1. YSr2Sn3 (space group Cmcm): ML-r²SCAN electronic density of states at the Fermi level N(EF) 0.41 per eV per atom
2. Ba4AlCu4Pt7 (space group P6/mmm): ML-r²SCAN electronic density of states at the Fermi level N(EF) 0.30 per eV per atom